Estimates from a network trained on simulations for possibly hypothetical materials (not first-principles results).

When BiTlP2Se6 [P21] is calculated with ML-HSEsol (remark: without LO-TO splitting), the top optical phonon is 520 cm⁻¹.
We ran ML-r2SCAN+rVV10 on melt-quenched amorphous Si43N42O15 (mass density 2.295 g cm⁻³) (remark: a learned potential made the glass) and found that its Young's modulus is 182 GPa.
We ran ML-r2SCAN on IrPb2O6 [Pnnm] and found that its predicted band gap is 0.0 eV.
When UAu2Si2 [I4/mmm] is calculated with ML-r2SCAN, the predicted band gap is 0.0 eV.
When Eu5Ca5Sr2Ba [Cm] is calculated with ML-r2SCAN, the plasma frequency is 1.2 eV.
We ran ML-r2SCAN+rVV10 on C7H3Br2N [C2/m] and found that its shear modulus is 5 GPa.
When R-3m Sr3V2O8(0001) on R-3c CaCO3(10-14) is calculated with ML-r2SCAN+rVV10 with HSE06 band edges, the valence offset (film less substrate) is -0.1 eV.
We ran ML-r2SCAN+rVV10 on AgMg(110) on KTaO3(110) (cubic perovskite structure) (remark: this method failed a lab check) and found that its work of separation is 1.0 J/m².
We ran ML-HSE06+SOC on the InP/In0.0625Ga0.9375As0.1875Sb0.8125 interface, pseudomorphic on GaAs0.0625Sb0.9375(001) (remark: this method failed a lab check) and found that its electron barrier from the first layer into the second is 0.2 eV.
When the (201) surface of RuInNi [P213] is calculated with ML-RPBE, the adsorption energy of CO by RPBE is -1.9 eV.
When Al2CrV3C2 [P3m1] is calculated with ML-r2SCAN, the resistivity at 300 K is 31 μΩ cm.
When the Sr0.5Pb0.5Zr0.75Hf0.25O3/Ba0.5Ca0.5Hf0.75Ge0.25O3 interface, pseudomorphic on Sr0.5Pb0.5HfO3(001) is calculated with an ML model of a dielectric-dependent hybrid+SOC (remark: this method failed a lab check), the electron barrier from the first layer into the second is 0.6 eV.
We ran ML-BEEF-vdW, on RPBE's structures on the (131) surface of Tb9Sc3C10 [C2/m] and found that its adsorption energy of H by BEEF-vdW is -1.1 eV.
We ran ML-r2SCAN+rVV10 on RbNdS2 [R-3m] (remark: without LO-TO splitting) and found that its top optical phonon is 263 cm⁻¹.
When the Cu_Ta + Ta_Cu antisite pair in Ta2Cu3O8 [P-1] (charge: 0) is calculated with ML-r2SCAN, the energy to exchange two nearby atoms is 2.3 eV.
When BL Bi3Se4 is calculated with ML-r2SCAN+rVV10 (remark: this method failed a lab check), the work of separation is 0.31 J/m².
When a (0001) slab of BeMgGe2C3 [P63/mmc] is calculated with ML-r2SCAN, the surface energy is 1.4 J/m².
We ran ML-r2SCAN with HSE06's shift on amorphous Nb82Si10W8 oxide (remark: a learned potential made the glass; this method failed a lab check) and found that its predicted Tauc gap is 4.1 eV.
We ran ML-HSE06 on a N atom occupying an O lattice site in Na3SbO3 [I-43m] (remark: further charges may be stable) and found that its transition level above valence band (0/-1) is 2.0 eV.
When LaScO3/PbTiO3 on K0.5Ag0.5NbO3(001) is calculated with an ML model of a dielectric-dependent hybrid+SOC (remark: this method failed a lab check), the hole barrier from the first layer into the second is -1.1 eV.
We ran ML-HSE06 on NbNaO2 [P42/n] and found that its electronic permittivity is 7.2.
We ran ML-r2SCAN with HSE06 band edges on an O-site vacancy in holmium oxyorthosilicate [C2/c] (remark: further charges may be stable; 4f levels left out) and found that its transition level above valence band (0/-1) is 6.2 eV.
When a (10-10) slab of NbKTe2 [P-6m2] is calculated with ML-r2SCAN+rVV10, the surface energy is 0.5 J/m².
When a (321) slab of GaInF6 [Fm-3m] is calculated with ML-r2SCAN, the ionization potential is 9.6 eV.
When Ba2NiAu3Ge4 [P-4m2] is calculated with ML-r2SCAN, the plasma frequency is 4.3 eV.
We ran ML-r2SCAN on Mo2Re3Au [Cmmm] and found that its predicted band gap is 0.0 eV.
We ran ML-r2SCAN+U on a (10-11) slab of SnHfMn2O6 [R3] and found that its ionization potential is 5.1 eV.
We ran ML-r2SCAN+rVV10 on the Pb(001)–LiTaO3(11−20) interface (remark: this method failed a lab check) and found that its work of separation is 0.4 J/m².
We ran ML-r2SCAN+rVV10 on SrGaGeBi [Pmmm] and found that its shear modulus is 26 GPa.
When melt-quenched amorphous Ta2O5-doped SiO2 (14.9 mol% Ta2O5) is calculated with an ML model of a learned potential, the density is 3.4 g/cm³.
When Rh2Sn on Si(111), with segregated Sb is calculated with ML-r2SCAN, the interface energy is -0.6 J/m².
We ran ML-r2SCAN+rVV10 with HSE06 band edges on orthorhombic W2C(010)/tetragonal BaSe3(001), lattice match 2 (remark: this method failed a lab check) and found that its electron barrier is 0.7 eV.